ML-DFT-r2SCAN gives ScSb₃O₆ in C2/c a static dielectric constant κ of 19.8.
ML-DFT-r2SCAN predicts that SiZrBON glass (30.5 at.% Si, 5.2 at.% Zr, 1.5 at.% B, 40.8 at.% O and 22 at.% N) (remark: a learned potential made the glass) has an ε_s of 7.01.
ML-DD-RSH-CAM predicts that La on Ba's site in BaBi2O6 in P-31m (remark: further charges may be stable) has a charge-state transition level (0/+1) referenced to the VBM of 4.02 eV.
ML-r2SCAN+rVV10 gives TiSnSb in Fddd a G-modulus of 59 GPa.
an ML model of a learned potential gives amorphous As57Ta43 oxide a ρ_mass of 4.99 g/cm^3.
ML-r2SCAN+rVV10 with HSE06 band edges gives a native P interstitial in Mg₃PN in R3̄c (remark: further charges may be stable) a charge-state transition level (0/+1) referenced to the VBM of 1.11 eV.
ML-DFT-r2SCAN predicts that Nd₂SiAg₃IrO₉ in P2₁/c has an effective hole mass of 6.5 m₀.
an ML model of the study of adsorption in HSE06+D4 (starting from r2SCAN's structures) predicts that MgAu₃In₂(110) in P4/mmm has an energy of adsorption of OH from the D4-corrected HSE06 hybrid functional of -0.33 eV.
ML-rev-vdW-DF2 gives Y₄In₄Te₉O₃ in P6₃/m an enthalpy of formation of -1.42 eV atom⁻¹.
ML-DFT-r2SCAN gives ordered Sr₁.₅Ca₁.₅Sc₄Zn₂ in Imm2 an enthalpy of formation of -0.03 eV atom⁻¹.
ML-r2SCAN+rVV10 with HSE06 band edges predicts that S vacancy in Na2P2S6 in P21/m (remark: further charges may be stable) has a charge-state transition level (0/+1) referenced to the VBM of 0.51 eV.
ML-r2SCAN+rVV10 with HSE06 band edges gives a missing Zr atom in ZrSi₂S₆ in P3̄m1 (in the growth that favours it most) (remark: further charges may be stable) a ΔH_f (E_F = E_VBM + E_g/2) of 2.59 eV.